# Estimates from a network trained on simulations for real and hypothetical materials

According to ML-r2SCAN with HSE06 band edges, interstitial Ti in BaTi2O5 (space group Pbam) (in the growth that favours it most) (remark: further charges may be stable) has a formation energy (E$_{F}$ = E$_{g}$/2) of -2.7 eV.
At the ML-r2SCAN+rVV10 with HSE06 band edges level, a native O interstitial in hexagonal WSeO (space group No. 186) (in the growth regime where the defect forms most readily) (remark: further charges may be stable) shows a formation energy (E$_{F}$ = E$_{g}$/2) of 2.9 eV.
At the ML-r2SCAN with HSE06 band edges level, a substitutional C impurity at the O site in orthorhombic PtP$_{2}$O$_{6}$ (space group No. 53) (in the growth regime where the defect forms most readily) (remark: further charges may be stable) shows a formation energy (E$_{F}$ = E$_{g}$/2) of 6.2 eV.
At the ML-r2SCAN+rVV10 with HSE06 band edges level, a substitutional Co impurity at the Zn site in hexagonal zinc telluride (ZnTe) (space group No. 186) (in the growth regime where the defect forms most readily) (remark: further charges may be stable) shows a formation energy (E$_{F}$ = E$_{g}$/2) of 0.3 eV.
According to ML-r2SCAN with HSE06 band edges, a substitutional Li impurity at the Mg site in triclinic magnesium pyroborate (Mg$_{2}$B$_{2}$O$_{5}$) (space group No. 2) (in the growth regime where the defect forms most readily) (remark: further charges may be stable) has a formation energy (E$_{F}$ = E$_{g}$/2) of -0.3 eV.
According to ML-r2SCAN+rVV10 with HSE06 band edges, a native O interstitial in tetragonal AgRbO (space group No. 139) (in the growth regime where the defect forms most readily) (remark: further charges may be stable) has a formation energy (E$_{F}$ = E$_{g}$/2) of 1.5 eV.
According to an ML model of the study of a defect (r2SCAN+rVV10, against HSE06's band edges), a Mo interstitial in monoclinic C$_{2}$Te$_{2}$F$_{6}$ (space group No. 14) (remark: further charges may be stable) has a formation energy of the defect with the Fermi level at mid-gap, under growth conditions that favour it of 4.6 eV.
At the ML-r2SCAN with HSE06 band edges level, a substitutional K impurity at the Ba site in monoclinic Sn$_{3}$Ba$_{2}$O$_{8}$ (space group No. 12) (in the growth regime where the defect forms most readily) (remark: further charges may be stable) shows a formation energy (E$_{F}$ = E$_{g}$/2) of 0.7 eV.